Fm-3m Xe(111) on F-43m BN(110)
functional: ML-r2SCAN+rVV10
remark: this method failed a lab check
work of separation: 0.20 J/m²

(001)-oriented MnCr2SeO7 surface [P-1]
functional: ML-r2SCAN
ionization energy: 5.82 eV

Mo2C (110) with a Cu (111) overlayer
functional: ML-r2SCAN+rVV10
remark: this method failed a lab check
work of separation: 3.41 J/m²

Ga4Ti4Ta3NbO24 [Pm]
functional: ML-r2SCAN+rVV10
shear modulus: 76 GPa

MgSi2H8C4O4 [C2/c]
functional: ML-r2SCAN+rVV10
remark: without LO-TO splitting
highest zone-center phonon frequency: 3125 cm-1

Li2GdScCO2 [C2/m]
functional: ML-r2SCAN
static dielectric constant: 51.9

amorphous Ge0.35Sb0.42Se0.23
functional: ML-r2SCAN+rVV10
remark: a learned potential made the glass
formation energy: 0.04 eV/atom

BaY2ZnTe5 [I4/mcm], Ba vacancy
functional: ML-DD-RSH-CAM
remark: further charges may be stable
transition level above valence band (0/-1): 0.02 eV

AgV2O6 [C2/c], vanadium self-interstitial
functional: ML-r2SCAN with HSE06 band edges
remark: further charges may be stable
transition level above valence band (+1/0): 1.60 eV

LaOS (201) [Cmce] with a Sb2Se3 (101) [Pnma] overlayer
functional: ML-r2SCAN+rVV10 with HSE06 band edges
valence offset (film less substrate): -0.46 eV

CeO2 (111) with a Pt (001) overlayer
functional: ML-r2SCAN+rVV10 with HSE06 band edges
electron barrier: 0.96 eV

ZrTi2Pt4Sb4 [I-42m]
functional: ML-r2SCAN
static dielectric constant: 21.0

(11-2)-oriented Na8S2Br3Cl surface [C2/m]
functional: ML-r2SCAN+rVV10
surface energy: 0.32 J/m2

SnGe2O6 [C2/c]
functional: ML-r2SCAN+rVV10, averaged at 300 K
mean hole mass: 3.7 mₑ

CaSnO2Se [Ima2], calculated at 300 K
functional: ML-r2SCAN
isotopically pure lattice thermal conductivity: 3.6 W/(m K)

SrMnBiF [P4/nmm], fluorine vacancy defect (VF)
functional: ML-DD-RSH-CAM
remark: further charges may be stable
transition level above valence band (+1/0): 1.05 eV